Compound  Space group  System  Method  Remark  Result
Ca2Ag2ZrS5  C2/m, #12  -  ML-r2SCAN, without spin-orbit coupling, averaged at 300 K, over all directions  -  average hole effective mass 0.61 m_0
non-crystalline Hf24Pb14.1O62  -  -  ML-DFT-r2SCAN  a learned potential made the glass  static k value 21.0
Ba3SiVO7  I4mm, #107  one silicon and one vanadium atom with their lattice sites swapped, charge: 0  ML-r2SCAN+U  -  defect formation energy E_form of a closely spaced antisite pair 1.84 eV
LaGa0.75Sc0.25O3/AgNbO3 on KTaO3(001)  -  -  an ML model of a dielectric-dependent hybrid + spin-orbit coupling  this method failed a lab check  conduction band discontinuity ΔEc (positive if higher in AgNbO3) -3.30 eV